Estimates, from a fitted model

Table. ML-estimated static dielectric constant.
BVO4, 7.2
Ba2HoTa0.1Nb0.9Ce0.018O6.04, 39.2
Mn2NbCoC3O9, 10.4
SrMn2Si2O7 (#15), 9.3
Ba1.6Sr0.4HoNbCe0.018O6.036 (#87), 37.4
Ba2EuCrO6, 23.1